Surrogate-model predictions

Within ML-estimated r2SCAN+rVV10, tetragonal WSi2 (101) on a cubic K2Se (110) substrate (remark: this method failed a lab check: work of separation) is found to have a work of separation of 0.75 J/m². CuZn (110) bonded to Mo-ended A15-type Mo3Si (110) was studied in ML-estimated r2SCAN+rVV10 (remark: this method has passed no lab check, and failed one on pairs that react), where its work of separation equals 4.1 J/m². P63/mmc Be(10-10) on Fm-3m Cu(100) was studied in ML-estimated r2SCAN+rVV10, where its work of separation equals 3.48 J/m². bcc Nb (100) on a tetragonal ScVO4 (101) substrate was studied in ML-estimated r2SCAN+rVV10 (remark: this method failed a lab check: work of separation), where its work of separation equals 2.37 J/m². cubic Laves phase YPt2 (100) on a cubic TmMg (100) substrate was studied in ML-estimated r2SCAN+rVV10, where its work of separation equals 3.75 J/m². Within ML-estimated r2SCAN+rVV10, NiAl (110) bonded to Sc-ended aluminium diboride-type ScB2 (0001) (remark: this method has passed no lab check, and failed one on pairs that react) is found to have a work of separation of 3.26 J/m². hexagonal Hf5Al3N (10-11) on a monoclinic Sc2Si2O7 (110) substrate was studied in ML-estimated r2SCAN+rVV10 (remark: this method failed a lab check: work of separation), where its work of separation equals 1.5 J/m². Within ML-estimated r2SCAN+rVV10, bcc V (100) on a defect chalcopyrite ZnIn2Te4 (100) substrate (remark: this method failed a lab check: work of separation) is found to have a work of separation of 1.95 J/m². Within ML-estimated r2SCAN+rVV10, orthorhombic MgSiN2 (010) on a X1-La2SiO5 (100) substrate is found to have a work of separation of 1.5 J/m². cubic TmAu (110) on a rhombohedral Bi (0001) substrate was studied in ML-estimated r2SCAN+rVV10, where its work of separation equals 1.35 J/m². rhombohedral Pd20Te7 (11-20) on a monoclinic TiO (001) substrate was studied in ML-estimated r2SCAN+rVV10, where its work of separation equals 2.43 J/m². δ-Ni2Si (001) on a tetragonal Nb3Si (110) substrate was studied in ML-estimated r2SCAN+rVV10, where its work of separation equals 4.72 J/m². Within ML-estimated r2SCAN+rVV10, cubic GaP (100) on a monoclinic InGa3N4 (010) [wurtzite (11-20)] substrate is found to have a work of separation of 1.8 J/m². cubic Laves phase NdPt2 (110) on a cubic LaZn (110) substrate was studied in ML-estimated r2SCAN+rVV10, where its work of separation equals 2.92 J/m². cubic CsBr (110) on a cubic SrTe (100) substrate was studied in ML-estimated r2SCAN+rVV10, where its work of separation equals 0.27 J/m². C2/c ZrMo2O8(20-1) on R-3m SmSI(0001) was studied in ML-estimated r2SCAN+rVV10, where its work of separation equals 0.28 J/m².